Values estimated by a neural network:

formula & space group & case & functional & electron effective mass m* [m_0] \\
\hline
SrGa2TiO6 & C2/c & - & ML-r²SCAN & 1.54 \\
LiFe2Rh3O8 & R3m & - & ML-r2SCAN+U & 9.3 \\
PtCs2I4 & I4/mmm & - & ML-r2SCAN+rVV10 & 0.63 \\
Lu2Ba3O5F2 & I4/mmm & - & ML-r²SCAN & 0.59 \\
Ba2IrPO6 & Fm-3m & - & ML-r²SCAN & 0.49 \\
Na2GeSi2O7 & P-1 & - & ML-r²SCAN & 0.50 \\
Zn8TeSe7 & P-4m2 & - & ML-r²SCAN & 0.132 \\
ZrTe2Se6 & Pmmm & - & ML-r2SCAN+rVV10 & 0.231 \\
ThCuTlTe3 & Cmcm & - & ML-r2SCAN+rVV10 & 0.86 \\
La10Te19 & P42/n & - & ML-r2SCAN+rVV10 & 0.33 \\
NiCaP2O7 & P21/c & - & ML-r2SCAN+U & 35 \\
ThP2O6F2 & P-3m1 & - & ML-r2SCAN+rVV10 & 5.4 \\
PuHgLi2I8 & P2/m & - & ML-r2SCAN+rVV10 & 8.5 \\
BiLi2BS4 & Pc & - & ML-r²SCAN & 0.76 \\
NdCaPS & R3m & - & ML-r2SCAN+rVV10 & 0.33 \\
B6H10Br4NiN2 & P21/m & - & ML-r2SCAN+rVV10 & 16.1 \\
B7H7Cl2CuNO & P-1 & - & ML-r2SCAN+rVV10 & 3.6 \\
In3Ta3O6(TlO3)2 & P-62m & - & ML-r²SCAN & 0.44 \\
BiMn2Rb2AsBr12 & P312 & - & ML-r2SCAN+U+rVV10 & 2.67 \\
La4ZnSe7 & Pmm2 & - & ML-r²SCAN & 0.52 \\
Sc7Cl12 & R3 & - & ML-r²SCAN & 8.7 \\
Li2SO4 & P21/c & - & ML-r2SCAN+rVV10 & 0.63 \\
Fe3AsP2O12 & C2 & - & ML-r2SCAN+U & 26.5 \\
InGdF6 & Fm-3m & - & ML-r²SCAN & 0.65 \\
BaBi6O20P4 & P-1 & - & ML-r²SCAN & 1.78 \\
Mg2LiRb3Cl8 & P-3m1 & - & ML-r2SCAN+rVV10 & 0.44 \\
Al2RbCsBr8 & P312 & - & ML-r2SCAN+rVV10 & 0.41 \\
Ge(MoO4)2 & P21/c & carriers: electrons & ML-HSE06 with spin-orbit coupling where it matters, over all directions & 1.31 \\
Mn4Sr7BaGe4O24 & P-1 & - & ML-r2SCAN+U & 0.52 \\
Gd4NiGe3O13 & P21/c & - & ML-r²SCAN & 3.1 \\
Ta4Bi8Y3TmO28 & P2/m & - & ML-r²SCAN & 0.60 \\
Sn2ScNaCl8 & P2/m & - & ML-r2SCAN+rVV10 & 2.04 \\